Estimates from a network trained on simulations for real and hypothetical materials (not simulated directly).

a TaN(10-10) (P-6m2)/GaSb(100) stack was studied in ML-r2SCAN+rVV10 with HSE06 band edges (remark: this method failed a lab check), where its Schottky barrier to the conduction band equals 0.81 eV.